Estimates, from a fitted model

For each compound: ML-estimated band gap E_g [eV]; ML-estimated thermal conductivity [W m⁻¹ K⁻¹]; ML-estimated bulk modulus [GPa]
SrAgCoS 0.9 1.33 66
ordered Ba0.5Sr0.5WO4 4.8 2.63 66
monoclinic SrGeAs2 [P2_1/c] 1.0 2.58 47
Sr4PtTi2.96W0.04O12 2.4 2.65 160
RbBaAsS4 2.9 0.99 21
Ba4Sb3Se8Cl 1.5 0.56 32
ZrSnS4 1.8 3.24 35
RbTaN2 2.6 4.98 68